Rough figures, taken from calculations and perturbed at random

At the approximate HSE06 level, a nearest-neighbor pair of a Cu_i interstitial and Al at a Hf site in monoclinic HfO2 shows a binding energy associated with Al_Hf(-1) + Cu_i(+2) → Al_Hf–Cu_i(+1) of 1.38 eV.